Approximate values from a learned model (not first-principles results)

Calculations on orthorhombic La₂Mo₃O₁₂ (lanthanum(III) molybdate) (Pba2, No. 32) (temperature: 300 K) with ML-r2SCAN meta-GGA yield a lattice thermal conductivity of 0.8 W/(m K).